Estimated by a model fitted to DFT

Task: estimate the estimated HSE06 result for substitutional Sn on the Hf sublattice beside In on the Hf site in polar orthorhombic HfO2 (remark: shallow levels aren't counted).
Answer: transition level above valence band (0/-1) 0.67 eV

Task: estimate the estimated r2SCAN result for Br_int(-1) in Cu2O (cuprite).
Answer: diffusion barrier 0.28 eV

Q: What does ML-predicted HSE06 give for Br on O's site next to P on Si's site in α-quartz SiO2?
A: The energy gain upon Br_O(+1) + P_Si(+1) → Br_O–P_Si(+2) is -1.15 eV.

Task: estimate the ML-r2SCAN result for O-site Te with an adjacent O vacancy carrying total charge 0 in SnO (space group P4/nmm) (tetragonal).
Answer: energy barrier for diffusion (excluding formation) 2.23 eV

Task: estimate the ML-estimated HSE06 result for Re substituting for Zr next to a vacancy on the Hf site in HfZrO4 (space group Pc) (an ordered alloy).
Answer: binding energy at E_F = the conduction band's bottom -1.34 eV

Q: What does ML-predicted HSE06 give for the P_O-Zr_Ti complex in anatase TiO2?
A: The binding energy of the complex formed via P_O(+7) + Zr_Ti(0) → P_O–Zr_Ti(+7) is 0.01 eV.

Q: What does estimated HSE06 give for Sn on C's site next to interstitial Cr in C (space group Fd-3m)?
A: The binding energy evaluated at the valence band's top is 0.77 eV.

Q: What does ML-predicted r2SCAN give for W(i) in the +1 charge state in InGaAs2 (ordered zinc-blende)?
A: The diffusion barrier is 0.81 eV.

Task: estimate the estimated HSE06 result for Ga on Al's site next to interstitial vanadium (V, which isn't a vacancy) in rhombohedral LaAlO3 (space group R-3c).
Answer: complex binding energy for neutral pair from neutral constituents (energy released on pairing) 0.19 eV

Q: What does surrogate HSE06 give for one La atom in place of a host In atom in the first coordination shell of Ta at a site normally held by Zn in crystalline InGaZnO4, with Ga and Zn ordered in rows?
A: The binding energy (positive if they attract) (between neutral defects) is 0.15 eV.

Q: What does estimated r2SCAN give for interstitial Zr carrying total charge +4 in wurtzite GaN?
A: The kinetic barrier to long-range diffusion is 1.71 eV.

Q: What does ML-predicted HSE06 give for the first-neighbour pair formed by an extra H atom between lattice sites and an interstitial Co atom in 2H-WS2 (space group P63/mmc)?
A: The binding energy (positive if they attract) (Co_i(+1) + H_i(-1) → Co_i–H_i(0)) is 1.2 eV.

Task: estimate the ML-predicted HSE06 result for Sn on Si's site next to interstitial Fe in diamond cubic Si (space group Fd-3m).
Answer: reaction energy gain for Sn_Si(0) + Fe_i(0) → Sn_Si–Fe_i(0) -0.01 eV

Q: What does ML-HSE06 give for the first-neighbour pair formed by one N atom in place of a host O atom and the O_Ga substitutional defect in β-Ga2O3?
A: The defect-pair binding energy for N_O(-1) + O_Ga(+1) → N_O–O_Ga(0) is 2.57 eV.

Task: estimate the ML-predicted HSE06 result for Ga on O's site next to Lu on Sn's site in rutile SnO2 (remark: shallow levels aren't counted).
Answer: +2/0 charge-state transition energy above the VBM 2.31 eV

Task: estimate the surrogate HSE06 result for tin substituting for aluminum next to zirconium in place of one aluminum atom in wurtzite AlN (remark: shallow levels aren't counted).
Answer: transition level above valence band (-1/-2) 5.36 eV

Task: estimate the ML-r2SCAN result for diffusing Zr interstitials in charge state +1 in AlAs (space group F-43m) (zinc-blende).
Answer: hopping barrier for long-range diffusion 2.13 eV

Task: estimate the surrogate HSE06 result for Al on Si's site next to Pd on Si's site in 4H-SiC (space group P63mc) (remark: shallow levels aren't counted).
Answer: -1/-2 level, VBM-referenced 1.59 eV

Task: estimate the ML-HSE06 result for the nearest-neighbour configuration of Ga on the Zr sublattice and the Zn-on-Zr substitution in monoclinic ZrO2.
Answer: binding energy with pair and constituents neutral 1.15 eV

Task: estimate the ML-estimated HSE06 result for a complex of substitutional yttrium on the germanium sublattice and interstitial manganese in alpha-quartz GeO2 (space group P3121).
Answer: binding energy (positive if they attract) (Y_Ge(+1) + Mn_i(+2) → Y_Ge–Mn_i(+3)) 0.17 eV

Task: estimate the ML-predicted HSE06 result for the +3 state of As on interstitial sites in Y3Al5O12 (space group Ia-3d) (garnet).
Answer: migration energy 1.31 eV

Q: What does estimated HSE06 give for a nearest-neighbor pair of a carbon atom at an interstitial site and niobium on the silicon site in β-Si3N4 (remark: shallow levels aren't counted)?
A: The thermodynamic +3/+2 level above the valence band is 0.12 eV.

Q: What does surrogate HSE06 give for a nearest-neighbor pair of interstitial O and an Au atom occupying a Si site in SiGe, ordered as zinc blende (the real alloy is random)?
A: The binding energy of the complex formed via Au_Si(0) + O_i(0) → Au_Si–O_i(0) is 0.32 eV.

Task: estimate the ML-HSE06 result for one Cl atom in an interstitial position with an interstitial Fe atom as its nearest neighbour in fluorite CeO2.
Answer: binding energy (positive if they attract) (between neutral defects) 0.89 eV